| formula | method | interface dipole [eV] |
|---|---|---|
| cubic LiCl (100)/orthorhombic Bi2SiO5 (100) interface | ML-r2SCAN+rVV10 | -0.20 |
| tetragonal Sr2Nb5O9 (001)/defect chalcopyrite ZnAl2Te4 (100) interface | ML-r2SCAN+rVV10 | -2.76 |
| fcc Cu (111)/SiO2 (101) [P41212] interface | ML-r2SCAN+rVV10 | -2.31 |
| trigonal SrSb2O6 (11-20)/MgIn9N (0001) [R-3m] interface, lattice match 2 | ML-r2SCAN+rVV10 | 0.79 |